Task: estimate the ML-r2SCAN+rVV10 result for a film of P4/mmm CoPt(101) on Cmcm Ca<sub>3</sub>VN<sub>3</sub>(100).
Answer: shortest nearest-neighbour distance across the interface 2.1 angstrom

Q: What does ML-r2SCAN+rVV10 give for I4/mcm TiSb2(110) on R-3m Bi2Se3(0001)?
A: The shortest nearest-neighbour distance across the interface is 2.7 angstrom.

Task: estimate the ML-r2SCAN+rVV10 result for a film of I-4 Cu<sub>2</sub>ZnGeTe<sub>4</sub>(001) on P4<sub>2</sub>/mnm GeO<sub>2</sub>(100), coincidence cell 2.
Answer: shortest nearest-neighbour distance across the interface 2.0 angstrom

Q: What does ML-r2SCAN+rVV10 give for a film of Fm-3m Fe<sub>3</sub>Al(111) on Ccce AuSn<sub>4</sub>(001)?
A: The shortest nearest-neighbour distance across the interface is 2.6 angstrom.

Q: What does ML-r2SCAN+rVV10 give for a film of P6<sub>3</sub>/mmc Zr(0001) on P6<sub>3</sub>mc CdS(0001)B?
A: The shortest nearest-neighbour distance across the interface is 2.5 angstrom.

Task: estimate the ML-r2SCAN+rVV10 result for a film of R-3c AlF<sub>3</sub>(01-12) on P-1 HfZrO<sub>4</sub>(001) [baddeleyite (001)].
Answer: shortest nearest-neighbour distance across the interface 1.8 angstrom

Q: What does ML-r2SCAN+rVV10 give for Pnma SrRuO3(010) on P63mc BeO(10-10)?
A: The shortest nearest-neighbour distance across the interface is 1.7 angstrom.

Q: What does ML-r2SCAN+rVV10 give for a film of I4<sub>1</sub>/amd Sn(100) on P6<sub>3</sub>/mmc V<sub>2</sub>AlC(0001)?
A: The shortest nearest-neighbour distance across the interface is 2.7 angstrom.

Q: What does ML-r2SCAN+rVV10 give for a film of P6<sub>3</sub>/mmc Na<sub>3</sub>P(0001) on I-42d CuInSe<sub>2</sub>(101)?
A: The shortest nearest-neighbour distance across the interface is 2.3 angstrom.

Task: estimate the ML-r2SCAN+rVV10 result for a film of P2<sub>1</sub>/c Pt<sub>5</sub>Se<sub>4</sub>(001) on P31c Si<sub>3</sub>N<sub>4</sub>(10-10).
Answer: shortest nearest-neighbour distance across the interface 2.0 angstrom

Q: What does ML-r2SCAN+rVV10 give for a film of I4/mcm Fe<sub>2</sub>B(001) on R-3m Bi<sub>2</sub>Se<sub>3</sub>(0001)?
A: The shortest nearest-neighbour distance across the interface is 2.3 angstrom.

Task: estimate the ML-r2SCAN+rVV10 result for a film of P6<sub>3</sub>mc GaN(10-10) on P4<sub>2</sub>/mnm MoO<sub>2</sub>(101).
Answer: shortest nearest-neighbour distance across the interface 1.9 angstrom